Estimated by a model fitted to DFT

ML-predicted r2SCAN+rVV10 predicts that a Hf(0001)/VH2(110) junction has a work per unit area to separate the interface into two free surfaces of 3.5 J m-2.
ML-predicted r2SCAN+rVV10 gives a CuAl2(101)/InSbS3(001) junction (remark: this method failed a lab check: work of separation) a work per unit area to separate the interface into two free surfaces of 0.84 J m-2.
ML-predicted r2SCAN+rVV10 gives Cmcm ScGe(111) on Fd-3m SrPd2(110) a work per unit area to separate the interface into two free surfaces of 2.29 J m-2.
ML-predicted r2SCAN+rVV10 predicts that HfC(110) covered by Sb(0001) (remark: this method has passed no lab check, and failed one on pairs that react) has a reversible work per unit area to separate the interface into two free surfaces of 1.89 J m-2.
ML-predicted r2SCAN+rVV10 predicts that R-3m B13C2(01-15) on F-43m GaP(110) (remark: this method failed a lab check: work of separation) has a work per unit area to separate the interface into two free surfaces of 2.01 J m-2.
ML-predicted r2SCAN+rVV10 predicts that a MoP(10-10)/Fe2B(001) junction has a work per unit area to separate the interface into two free surfaces of 4.74 J m-2.
ML-predicted r2SCAN+rVV10 gives a Ta5Si3(101)/MgPdF6(01-12) junction (remark: this method failed a lab check: work of separation) a work per unit area to separate the interface into two free surfaces of 4.52 J m-2.
ML-predicted r2SCAN+rVV10 predicts that a Ti3O(0001)/Ni2In3(10-10) junction has a work per unit area to separate the interface into two free surfaces of 3.86 J m-2.